Approximate values from a learned model for possibly hypothetical materials.

Calculations on Y₇AgCu₁₆O₃₂ in No. 3 with ML-r2SCAN+U yield a formation energy from the elements of -1.73 eV atom⁻¹.
Calculations on amorphous Sb-S-As (38 at.% S and 8 at.% As, balance Sb) with ML-HSE06 (remark: a learned potential made the glass) yield an estimated band gap excluding tail states of 1.55 eV.
Calculations on NaSiB8C2 in R-3m with ML-r²SCAN yield a formation energy from the elements of -0.09 eV atom⁻¹.
Calculations on an IrSb gate on HfSiO₄ with ML-r²SCAN (remark: a learned potential made the glass; this method failed a lab check) yield a gate electrode EWF of 4.86 eV.
Calculations on the (100) Y₆Mg₅CrSe₃S₁₂ surface in No. 12 with ML-r2SCAN+rVV10 yield a γ_surf of 0.74 J m-2.
Calculations on Co₃Pd₅ in No. 129 with ML-r²SCAN yield an estimated band-gap energy of 0.00 eV.
With ML-r2SCAN and HSE06, we obtain for Ca₃FeIrO₆ in No. 15 a static dielectric constant ε0 of 15.6.
With ML-r²SCAN, we obtain for the (110) KYZnTe₃ surface in No. 81 a VBM depth below vacuum of 4.38 eV.
Calculations on Ca2Nd3Co21P13 in Pmm2 with ML-r²SCAN yield a plasma frequency ωp of 1.45 eV.
Calculations on VBO₄ in No. 141 (T = 300 K) with ML-r²SCAN yield an isotope-pure lattice thermal conductivity (LTC) of 23.1 W/(m K).
With ML-r2SCAN on a learned potential's paths, we obtain for Alᵢ diffusion in V₃AlC₂ in No. 194 (path: the easiest) a diffusion barrier of 0.24 eV.
With an ML model of a dielectric-dependent hybrid+SOC, we obtain for the Y₀.₅Bi₀.₅Al₀.₇₅Sc₀.₂₅O₃/KNbO₃ heterojunction, coherently strained to (001)-oriented LaAlO₃ (remark: this method failed a lab check) a band offset CBM(KNbO₃) − CBM(Y₀.₅Bi₀.₅Al₀.₇₅Sc₀.₂₅O₃) of -2.14 eV.
Calculations on the (110) surface of Ta5Nb7 in Fm-3m with ML-r²SCAN yield a work function Φ of 4.65 eV.
With ML-r2SCAN with HSE06 band edges, we obtain for a manganese-on-tin substitution in Ag₂MgSnS₄ in No. 82 (remark: further charges may be stable) an ε(0/-1) − Ev of 1.00 eV.
Calculations on Ca3Mg5S8 in Pmma with ML-r2SCAN and HSE06 yield a static dielectric constant ε0 of 15.3.
Calculations on Ba₁₃O₁₂ in No. 71 with ML-r²SCAN yield a plasma frequency ωp of 2.04 eV.